trigonal PtPd2Bi4 (P31m) | ML-r2SCAN | lowest plasma frequency 4.8 eV